Values estimated by a neural network for known or invented materials (not calculations):

ML-r2SCAN+U gives a neutral oxygen vacancy in Ba5Mn5O13 (P4/m, no. 83) (under oxygen-rich conditions) a change in net magnetisation of 0.01 μB.